Machine-learning estimates, not calculations

Formula & System & Functional & Migration barrier [eV] \\
\hline
zinc-blende ZnTe & Al$_\text{i}$ diffusion, q = +3 & ML-predicted r2SCAN & 1.19 \\
4H-carborundum & Co–vacancy pair moving on the Si sublattice, q = 0 & ML-predicted r2SCAN & 4.06 \\